Estimates from a network trained on simulations for known or invented materials (not calculations)

We ran ML-r2SCAN+rVV10 shifted to the HSE06 gap on orthorhombic Ba4PtS3 [No. 63] and found that its 589 nm absorption coefficient due to k-conserving transitions is 6.2 per μm.

We ran ML-r2SCAN shifted to the HSE06 gap on RbNaTeF6 [P312] and found that its 589 nm absorption coefficient due to k-conserving transitions is 0.0 per μm.

When monoclinic Cs3Ti2Br9 [No. 4] is calculated with ML-r2SCAN+U+rVV10 shifted to the HSE06 gap, the 589 nm absorption coefficient due to k-conserving transitions is 0.0 per μm.

When Sr2YF7 [P21/c] is calculated with ML-r2SCAN shifted to the HSE06 gap, the 589 nm absorption coefficient due to k-conserving transitions is 0.0 per μm.